Neural-network predictions for real and hypothetical materials.

We ran ML-r²SCAN on crystalline Hf on amorphous HfSiO4 with 2 O/nm² between them (remark: a learned potential made the glass) and found that its unrelaxed work of separation is 2.69 J m⁻².
When the hafnium oxide–crystalline silicon mononitride interface is calculated with ML-r²SCAN (remark: a learned potential made the glass), the unrelaxed work of separation is 2.80 J m⁻².
We ran ML-r²SCAN on crystalline Mo3Sc on amorphous Al2O3 (remark: a learned potential made the glass) and found that its unrelaxed work of separation is 3.52 J m⁻².
When the zirconia–crystalline Hf3TaC4 interface is calculated with ML-r²SCAN (remark: a learned potential made the glass), the unrelaxed work of separation is 2.15 J m⁻².
When the hafnium oxide–crystalline W3Lu interface is calculated with ML-r²SCAN (remark: a learned potential made the glass), the unrelaxed work of separation is 3.79 J m⁻².
We ran ML-r²SCAN on largely disordered Pb3Ga on amorphous ZrO2 (remark: a learned potential made the glass) and found that its unrelaxed work of separation is 0.43 J m⁻².
When Nb3Zn on amorphous SiO2 is calculated with ML-r²SCAN (remark: a learned potential made the glass), the unrelaxed work of separation is 1.16 J m⁻².
When crystalline Al on amorphous SiO2 is calculated with ML-r²SCAN (remark: a learned potential made the glass), the unrelaxed work of separation is 0.87 J m⁻².